Estimates, from a fitted model

Columns: ML-estimated fundamental gap [electron volts]; ML-estimated formation enthalpy [eV/atom]
K₂PdBr₂.₇Cl₁.₃, 1.71, -1.5
Sn₀.₀₉TePb₀.₉₁, 0.22, -0.36
NiO0.67F0.33, 3.72, -1.4
magnesium calcium sulfide (Mg₀.₈Ca₀.₂S), 4.56, -1.9
Zn₁.₀₀₂Se₀.₉₇Sb₀.₀₂₅₂P₀.₀₀₂₈, 2.54, -0.8
Cs2Na0.98Li0.02GdBr6, 4.79, -2.2
rubidium potassium magnesium silicide (Rb₀.₁K₃.₉Mg₄Si₁₉), 0.96, -0.09
CdSiSb₂, 0.99, -0.03
LaTbSe2O, 1.95, -2.8
BiClOs, 0.55, -0.23
CsCu2B3O7, 2.65, -2.1
chromium rhenium oxide (Cr₀.₃Re₀.₇O₂), 0.42, -1.8
Zn0.87Hg0.13Te, 1.60, -0.53
K₀.₀₈Cs₁.₉₂TeI₆, 1.51, -0.9
SrYTa₃MnO₁₂, 2.72, -3.1
potassium indium oxide (KInO₂), 3.81, -1.9